{"compound": "Rb₂SeO₄ (dirubidium selenate)", "space_group": "Pnma", "method": "ML-DFT-r2SCAN", "minimum phonon thermal conductivity [W/(m K)]": 0.564}
{"compound": "Y2Ta6Re2O25", "space_group": "P21/c", "method": "ML-DFT-r2SCAN", "minimum phonon thermal conductivity [W/(m K)]": 0.90}